Properties predicted by machine learning for known or invented materials (not first-principles results):

When Zr₃Co₂Rh (Cmmm, no. 65) is calculated with ML-r2SCAN, the cohesive energy is 5.82 eV/atom. We ran ML-r2SCAN on Sr3BiO6 (R-3) and found that its cohesive energy is 4.62 eV/atom. We ran ML-r2SCAN on Ca₆Sb₃I₂Br (P3̄m1, no. 164) and found that its cohesive energy is 3.51 eV/atom. We ran ML-r2SCAN+rVV10 on H₆Pb₂C₆N₄O₅ (P2₁/c, no. 14) and found that its cohesive energy is 4.90 eV/atom.